Neural-network predictions (not simulated directly):

an ML model of a dielectric-dependent hybrid+SOC predicts that Ca0.5Pb0.5Hf0.5Ti0.5O3/Pb0.5Sr0.5HfO3 on Ba0.5Sr0.5TiO3(001) (remark: this method failed a lab check) has a VBO (Ca0.5Pb0.5Hf0.5Ti0.5O3 − Pb0.5Sr0.5HfO3) of 0.43 eV.

an ML model of a dielectric-dependent hybrid+SOC gives NaNbO3/CaHfO3, (001) orientation, at the in-plane lattice constant of PbHfO3 (remark: this method failed a lab check) a VBO (NaNbO3 − CaHfO3) of 0.73 eV.

an ML model of a dielectric-dependent hybrid+SOC gives β-(AlxGa1−x)2O3 (x = 0.75)/β-AlxIn1−xGaO3 (x = 0.5), (001) orientation, at the in-plane lattice constant of β-Ga2O3 (remark: this method failed a lab check) a VBO (β-Al1.5Ga0.5O3 − β-Al0.5In0.5GaO3) of -0.51 eV.

an ML model of a dielectric-dependent hybrid+SOC gives LaScO3/LaAlxSc1−xO3 (x = 0.5), (001) orientation, at the in-plane lattice constant of BiScO3 (remark: this method failed a lab check) a VBO (LaScO3 − LaAl0.5Sc0.5O3) of -0.01 eV.